Crystal & Symmetry & Case & Theory & Remark & Result \\
\hline
ThAcPO2 & P1, #1 & - & ML-r²SCAN & - & static dielectric constant κ 24.0 \\
Si1−xGex (x = 0.25)/Si1−xGex (x = 0.46875) heterostructure on Sn(001) & - & - & ML-HSE06 + SOC & this method failed a lab check & conduction band offset Ec(Si0.53125Ge0.46875) − Ec(Si0.75Ge0.25) 0.16 eV \\
InGaAs2(110)–Sc interface & - & - & ML-r²SCAN & - & specific interface energy γi -3.19 J/m² \\
GaCaBS4 & P2_1/c, #14 & sulfur monovacancy & ML-HSE & further charges may be stable & acceptor level (0/1-) above Ev 2.92 eV \\
TlAg47Te24 & P2/m & (010) surface & ML-r²SCAN & - & surface formation energy 0.28 J/m² \\
AlZn3As3 & C2/c, #15 & - & ML-r²SCAN+rVV10 & - & predicted VBM–CBM gap 0.41 eV \\
Bi7O6N3 & Cm, #8 & - & ML-r²SCAN+rVV10 & - & modulus of rigidity (G) 24.0 GPa \\
orthorhombic Ba2ZnAs2(010)/tetragonal AgTcO4(001) interface & - & - & ML-r²SCAN+rVV10 with HSE06 band edges & - & valence band offset Ev(Ba2ZnAs2) − Ev(AgTcO4) 2.23 eV \\
crystalline Ti3TaN4 on amorphous Al2O3 with 2 O/nm² between them & - & - & ML-r²SCAN & a learned potential made the glass; this method failed a lab check & effective metal work function 4.14 eV \\
a-HfO2/crystalline MoTa interface, with 4.5 interfacial O atoms per nm² & - & - & ML-r²SCAN & a learned potential made the glass & unrelaxed interfacial separation energy per unit area 2.93 J/m² \\
Bi2AlMg3YO8 & P4mm, #99 & (104)-oriented surface & ML-RPBE & - & N adsorption energy (RPBE) 0.69 eV \\
amorphous Te51Pb38La11 oxide & - & - & ML-r²SCAN+rVV10 & a learned potential made the glass & dens. 6.60 g/cm^3 \\
ordered Mg0.25Zn0.75S & P-43m, #215 & lithium replacing zinc & ML-HSE & further charges may be stable & acceptor level (0/1-) above Ev 0.35 eV \\
SnScAgSeO2 & Cmcm, #63 & - & ML-r²SCAN & - & electron effective mass 0.53 m_0 \\
Ga-Ti-O glass (cation ratio Ga:Ti = 63:37) & - & - & ML-r²SCAN+rVV10 & a learned potential made the glass & tensile modulus 112 GPa \\
Zn3Pr3AcS8 & R-3m & - & ML-r²SCAN+rVV10 & - & modulus of rigidity (G) 27.7 GPa \\
ZrBa2O4 & Pbca, #61 & (001)-oriented surface & ML-r²SCAN & - & E_vac − E_VBM 3.82 eV \\
Mg4SiN4 & P21/c & interstitial Mg & ML-r²SCAN with HSE06 band edges & further charges may be stable & donor level (1+/0) above Ev 3.11 eV \\
orthorhombic CuSe2(010)/orthorhombic Sr2Si(010) contact & - & - & ML-r²SCAN+rVV10 with HSE06 band edges & this method failed a lab check & electron barrier height 0.48 eV \\
Zn2SO7Te & P2_1, #4 & tellurium monovacancy & ML-r²SCAN with HSE06 band edges & further charges may be stable & donor level (1+/0) above Ev 1.64 eV \\
Si0.114C0.886:H glass (12 at.% H, mass density 2.051 g cm⁻³) & - & - & ML-r²SCAN+rVV10 & a learned potential made the glass & energy of formation 0.45 eV/atom \\
chalcopyrite CuBS2(101) covered by H-phase Ti2AlN(0001), lattice match 2 & - & - & ML-r²SCAN+rVV10 & this method failed a lab check & W_sep 3.13 J/m² \\
SnBeCu2Se4 & I-4, #82 & - & ML-r²SCAN+rVV10 & - & formation enthalpy -0.47 eV/atom \\
a-La0.7Ga0.3O1.29N0.14 on an InP substrate & - & - & ML-r²SCAN with hybrid band edges & a learned potential made the glass; this method failed a lab check & conduction-band offset ΔEc (La0.7Ga0.3O1.29N0.14 relative to InP) 2.16 eV \\